Estimates, from a fitted model

For each compound: ML-estimated formation enthalpy [eV per atom]; ML-estimated average atomic volume [Å³]
AmIr3 (space group Pm-3m) | -0.49 17.2
CsTl0.89Th2.9Ce0.1 | -0.14 39
Th2Mg3N9 | -0.85 12.6
ThRu3 | -0.18 17.5
CaUH4O6 (space group C2/c) | -2.18 11.0
SrPuO3 | -3.45 15.5
polonium(II) bromide | -0.45 34
CsPaO3 (space group Pm-3m) | -3.38 17.5
Zr2CuTh | -0.15 23
ThGa6 | -0.34 19.7
Pu31Si20 (space group I4/mcm) | -0.64 23
USi4 | -0.32 17.0
Am4Ni3S3O18 | -2.35 12.0
U2H4CO10 | -2.14 12.9
RbPaCl6 | -2.14 32
CaPuO3 | -3.47 14.3
ThNi4.95Ge0.05 | -0.37 14.0
CrThNi2 | -0.24 16.4
K2NaAmCl6 | -2.31 29
protactinium(IV) fluoride | -4.04 14.2
ThP2 | -1.24 21